Output of a DFT surrogate for possibly hypothetical materials.

Calculations on the a-SiO2/a-HfO2 heterostructure with a ternary oxide interlayer of 75 cation% Ti and 25 cation% Tb with ML-r2SCAN (remark: a learned potential made the glass; this method failed a lab check; the HfO2 is largely crystalline) yield a threshold shift of -0.130 V.